Estimates, from a fitted model

For each compound: ML-estimated compression modulus [gigapascals]; ML-estimated highest Γ-point phonon frequency [meV]; ML-estimated enthalpy of formation [eV/atom]; ML-estimated average atomic volume [Å³]; ML-estimated Young's modulus [gigapascals]
K₃MgH₅ | 18.8 134 -0.32 18.2 33.3
NbAlMo | 199 48.5 -0.31 16.0 259
Ba₁.₇Ca₀.₃YCu₃O₆.₈₅ | 112 73.2 -2.2 13.1 159
Ba2CaCu2(BiO4)2 | 65 78.0 -1.9 15.4 102
GdMgO₃ | 147 76.6 -3.3 11.6 206
Sc2Ti2O7 | 195 101 -3.6 11.1 258
Mn₂.₉₇Ta₀.₀₃Ge | 72 33.1 -0.15 13.4 153
GdCO3 | 107 176 -2.7 11.9 121
Nd₂Ir₃Sb₃.₉₆P₀.₀₄ | 119 28.2 -0.8 22 123
Yb1.84Er0.16Re2O7 | 183 93.6 -2.6 12.0 209
NaCs₉Mg₃H₁₆ | 11.7 137 -0.33 24 20.7
C50N2 | 128 218 0.04 8.8 247
La₀.₃Sr₀.₇B₆ | 165 145 -0.45 10.4 303
Cd₀.₃₈₈Zn₀.₅₈₂Sb₂ (No. 140) | 43.2 24.7 -0.08 29 54
Na3GaH6 (R-3) | 18.9 208 -0.17 12.7 31.1
AgZnInTe₃ | 39.6 23.4 -0.39 31 44.8
Kr0.99Zr0.01 | 3.44 16.9 -0.9 47 3.84
Cd₂TiH₂O₅ | 92 268 -1.8 10.8 90
Ho₂Tc₂O₇ | 186 92.8 -2.8 12.0 227
yttrium difluoride | 85 50.0 -3.7 14.7 98
N₂O₈Sn₃ | 55 144 -1.1 13.8 66
AlC₂ | 135 188 0.19 10.7 185
Zn₀.₉Be₀.₁Te | 53 47.5 -0.59 27 64
BaCa9Fe2 | 21.2 24.9 0.02 38 24.8